| compound | functional | remark | effective work function [eV] |
|---|---|---|---|
| largely disordered Pb3Ti on amorphous HfO2 | ML-r2SCAN meta-GGA | a learned potential made the glass; this method failed a lab check | 3.83 |
| largely disordered ScTc on amorphous ZrO2 with 2 O/nm² between them | ML-r2SCAN meta-GGA | a learned potential made the glass; this method failed a lab check | 3.48 |
| a-Al₂O₃ covered by crystalline Si, with 4.5 interfacial O atoms per nm² | ML-r2SCAN meta-GGA | a learned potential made the glass; this method failed a lab check | 3.97 |
| SrSc on amorphous HfO2 | ML-r2SCAN meta-GGA | a learned potential made the glass; this method failed a lab check | 3.23 |
| a-Al₂O₃ covered by crystalline Ti₃MoC₄ | ML-r2SCAN meta-GGA | a learned potential made the glass; this method failed a lab check | 4.16 |
| a-HfO₂ covered by Lu₃Ni | ML-r2SCAN meta-GGA | a learned potential made the glass; this method failed a lab check | 3.30 |
| a-Al₂O₃ covered by AuMg | ML-r2SCAN meta-GGA | a learned potential made the glass; this method failed a lab check | 3.60 |
| a-HfO₂ covered by Si₃Au | ML-r2SCAN meta-GGA | a learned potential made the glass; this method failed a lab check | 3.72 |
| a-HfSiO₄ covered by Ru₃Rh, with 4.5 interfacial O atoms per nm² | ML-r2SCAN meta-GGA | a learned potential made the glass; this method failed a lab check | 5.44 |
| a-SiO₂ covered by MgNi | ML-r2SCAN meta-GGA | a learned potential made the glass; this method failed a lab check | 3.37 |
| a-HfO₂ covered by Au₃Sr | ML-r2SCAN meta-GGA | a learned potential made the glass; this method failed a lab check | 3.58 |
| a-SiO₂ covered by IrV | ML-r2SCAN meta-GGA | a learned potential made the glass; this method failed a lab check | 4.29 |
| a-Al₂O₃ covered by largely disordered La | ML-r2SCAN meta-GGA | a learned potential made the glass; this method failed a lab check | 3.36 |
| crystalline Nb3Pd on amorphous SiO2 | ML-r2SCAN meta-GGA | a learned potential made the glass; this method failed a lab check | 4.11 |
| a-Al₂O₃ covered by Ca | ML-r2SCAN meta-GGA | a learned potential made the glass; this method failed a lab check | 3.26 |
| crystalline BeN on amorphous HfO2 | ML-r2SCAN meta-GGA | a learned potential made the glass; this method failed a lab check | 3.96 |